# Estimates from a network trained on simulations for real and hypothetical materials (not simulated directly)

Q: What does ML-r²SCAN+U give for ZnCu₂NiF₈ [No. 8] (remark: without LO-TO splitting)?
A: The highest Γ-point phonon frequency is 546 cm-1.

Task: estimate the ML-r²SCAN+rVV10 result for Mg₃ScInSe₆ [No. 146] (remark: without LO-TO splitting).
Answer: highest Γ-point phonon frequency 306 cm-1

Task: estimate the ML-PBE0 result for scheelite-type DyNbO₄ (remark: without LO-TO splitting).
Answer: highest Γ-point phonon frequency 819 cm-1

Task: estimate the ML-r²SCAN result for Na₄Ca₃Mg₃Ag₂Cl₁₈ [No. 107] (remark: without LO-TO splitting).
Answer: highest Γ-point phonon frequency 342 cm-1

Task: estimate the ML-r²SCAN result for Ra₂PbTiO₆ [No. 194] (remark: without LO-TO splitting).
Answer: highest Γ-point phonon frequency 703 cm-1

Q: What does ML-r²SCAN+rVV10 give for GdAl2Po3BiPd [C2221] (remark: without LO-TO splitting)?
A: The highest Γ-point phonon frequency is 317 cm-1.

Q: What does ML-r²SCAN+rVV10 give for Sm₃Cu₃Sb₄ [No. 220] (remark: without LO-TO splitting)?
A: The highest Γ-point phonon frequency is 196 cm-1.

Task: estimate the ML-r²SCAN+rVV10 result for BeAlPSe [No. 156] (remark: without LO-TO splitting).
Answer: highest Γ-point phonon frequency 562 cm-1

Q: What does ML-r²SCAN give for SrIrTeO₆ [No. 163] (remark: without LO-TO splitting)?
A: The highest Γ-point phonon frequency is 689 cm-1.

Task: estimate the ML-r²SCAN result for Sr2Mo2O4Se [R-3c] (remark: without LO-TO splitting).
Answer: highest Γ-point phonon frequency 698 cm-1

Task: estimate the ML-r²SCAN result for Y₃GeOS [No. 11] (remark: without LO-TO splitting).
Answer: highest Γ-point phonon frequency 421 cm-1

Task: estimate the ML-r²SCAN result for PbMg₈Cd₇O₁₆ [No. 2] (remark: without LO-TO splitting).
Answer: highest Γ-point phonon frequency 549 cm-1